ML estimates for known or invented materials (not calculations).

| crystal | space group | system | functional | remark | result |
|---|---|---|---|---|---|
| zinc oxide | P6₃mc, No. 186 | Caᵢ | an ML model of the study of a defect (r2SCAN, against HSE06's band edges, with one trapped carrier's self-interaction removed) | further charges may be stable | defect formation energy (DFE) with EF at the center of the band gap, under defect-favoring growth conditions 1.30 eV |
| Mg3CdS4 | I-42m | S vacancy, in the growth that favours it most | ML-r2SCAN+rVV10 with HSE06 band edges | further charges may be stable | defect formation energy at mid-gap 2.19 eV |